Machine-learning estimates:

Calculations on a (10-1)-oriented surface of Sc3GeTe2 (space group C2/c) with ML-r2SCAN+rVV10 yield a work function of 3.63 eV.

Calculations on Sc2Pt2Ga3Al (space group Cm) with ML-r2SCAN yield a plasma frequency of 4.12 eV.

Calculations on LiSi6C6 (space group Pmmn) with ML-r2SCAN yield a shear modulus of 148 GPa.

With ML-r2SCAN, we obtain for ZrGe on AlGaAs2(001) an interface energy of 0.52 J/m².

Calculations on the ScAl3/Si(111) metal-semiconductor junction, with Ge segregation with ML-r2SCAN yield an interface energy of 0.83 J/m².

Calculations on ScRh5In4 (space group P4/mmm) with ML-r2SCAN yield a bulk modulus of 166 GPa.

With ML-r2SCAN+rVV10, we obtain for amorphous silicon-carbon-nitrogen-hydrogen (60 at.% Si, 18 at.% C, 10 at.% N and 12 at.% H, mass density 2.528 g cm⁻³) (remark: a learned potential made the glass) a Young's modulus of 160 GPa.

With an ML model of a dielectric-dependent hybrid + SOC, we obtain for β-Al0.25Ga1.75O3/β-Ga2O3 on β-Al1.25Ga0.75O3(001) (remark: this method failed a lab check) a hole barrier from the first layer into the second of -0.01 eV.

With ML-HSE06, we obtain for Ra6Zn3Tc4Os3O28 (space group P63/mmc) a predicted band gap of 1.32 eV.

With ML-r2SCAN, we obtain for KTlGa2Te3 (space group C2/m) an electronic permittivity by r2SCAN of 8.5.

With ML-r2SCAN+rVV10, we obtain for Ni(001) deposited on rhenium diboride-type ReB2(11−20) (remark: this method failed a lab check) a work of separation of 5.25 J/m².

Calculations on Cs2MgCeO4 (space group I-4) with ML-PBE0 yield a static dielectric constant of 13.0.

With ML-r2SCAN, we obtain for Li9Ca12Mg3In32 (space group Immm) a predicted band gap of 0.00 eV.

Calculations on a (031)-oriented surface of V3W3Mo2 (space group Immm) with ML-r2SCAN yield a work function of 4.01 eV.

Calculations on Fm-3m HoS(100) on P-3m1 ZrSe2(0001) with ML-r2SCAN+rVV10 with HSE06 band edges (remark: this method failed a lab check; 4f levels left out) yield an electron barrier of 0.12 eV.

With ML-r2SCAN, we obtain for Tl2Zn2SN4O15 (space group Pban) an electronic permittivity by r2SCAN of 3.00.